Neural-network predictions for real and hypothetical materials

When Ca2ScPaS6 (space group #62) is calculated with ML-r²SCAN+rVV10, the hole mass parallel to the c-axis is 2.30 m₀.
We ran ML-DFT-r2SCAN on La3GeAlS7 (space group #173) and found that its hole mass parallel to the c-axis is 1.25 m₀.